Learned estimates of DFT results for known or invented materials

| Formula | Symmetry | Case | Functional | Ionization energy [eV] |
|---|---|---|---|---|
| VPO$_5$ | #12 | (111) face, from the bulk band edges | ML-HSE06 | 9.60 |
| Ca2FeO3I | P4/nmm | (100) surface, from the bulk band edges | ML-HSE06 | 5.46 |
| Sc(NH$_3$)Br$_3$ | #2 | (101) face, from the bulk band edges | ML-r2SCAN+rVV10 | 7.08 |
| TlCr(BO$_3$)$_2$ | #148 | (10$\bar{1}$4) face, from the bulk band edges | ML-r2SCAN+U | 6.82 |
| Zn$_4$SeO$_3$ | #2 | (010) face, from the bulk band edges | ML-HSE06 | 6.44 |
| K$_2$MgSi$_3$Sn$_2$ | #44 | (011) face, from the bulk band edges | ML-HSE06 | 3.34 |
| Bi3GaS6 | Cmc21 | (010) surface, from the bulk band edges | ML-HSE06 | 6.67 |
| Ba$_2$CoN$_2$ | #139 | (100) face, from the bulk band edges | ML-HSE06 | 3.01 |
| Ca$_2$Al$_8$VSi$_4$O$_{24}$ | #9 | (010) face, from the bulk band edges | ML-HSE06 | 7.43 |
| ordered Sn$_{0.5}$Si$_{0.5}$As | #10 | (10$\bar{1}$) face, from the bulk band edges | ML-r2SCAN+rVV10 | 4.96 |
| Sn(SeO$_3$)$_2$ | #14 | (011) face, from the bulk band edges | ML-r²SCAN | 8.18 |
| Ba$_2$FeO$_3$F | #129 | (001) face, from the bulk band edges | ML-HSE06 | 4.22 |
| SnPO4 | P21/c | (100) surface, from the bulk band edges | ML-r²SCAN | 7.26 |
| MnP2S6 | Pmna | (001) surface, from the bulk band edges | ML-HSE06 | 6.59 |
| ordered CuIn$_{0.5}$Ga$_{0.5}$S$_2$ | #121 | (001) face, from the bulk band edges | ML-r2SCAN+rVV10 | 4.87 |
| MgZn3Te4 | I-42m | (001) surface, from the bulk band edges | ML-r2SCAN+rVV10 | 5.45 |
| FeMgSe$_2$ | #31 | (100) face, from the bulk band edges | ML-HSE06 | 6.22 |
| NaHg$_2$InTe$_4$ | #82 | (101) face, from the bulk band edges | ML-r2SCAN+rVV10 | 5.18 |
| Cs$_6$Ni$_3$Bi$_2$As$_4$ | #15 | (001) face, from the bulk band edges | ML-r2SCAN+rVV10 | 2.01 |
| MgSnSe$_2$ | #121 | (001) face, from the bulk band edges | ML-r²SCAN | 4.79 |
| C$_{10}$H$_{17}$N$_5$O$_5$ | #14 | (10$\bar{2}$) face, from the bulk band edges | ML-HSE06 | 6.34 |
| Ca$_4$Nb$_2$O$_9$ | #165 | (0001) face, from the bulk band edges | ML-r²SCAN | 3.85 |
| C$_4$H$_2$CsN$_3$O$_4$ | #14 | (11$\bar{1}$) face, from the bulk band edges | ML-r²SCAN | 6.36 |
| CuPuBr6 | Cc | (010) surface, from the bulk band edges | ML-r2SCAN+rVV10 | 7.02 |